Surrogate-model predictions

With ML-HSE06, we obtain for Ti at the Ca position adjacent to O at the F position in fluorite calcium fluoride a binding energy (positive if they attract) (O_F(-1) + Ti_Ca(0) → O_F–Ti_Ca(-1)) of 0.47 eV.
With ML-HSE06, we obtain for a Cr interstitial adjacent to Cl at the O position in beta-gallium oxide a binding energy (positive if they attract) (Cl_O(+1) + Cr_i(+3) → Cl_O–Cr_i(+4)) of -1.24 eV.
Calculations on Na at the Si position adjacent to Li at the Si position in β-silicon nitride with ML-HSE06 (remark: shallow levels aren't counted) yield a transition level above valence band (-2/-3) of 3.01 eV.
With surrogate HSE06, we obtain for Hf at the Zr position adjacent to Cl at the O position in m-zirconia a binding energy (positive if they attract) (Cl_O(-1) + Hf_Zr(0) → Cl_O–Hf_Zr(-1)) of 0.16 eV.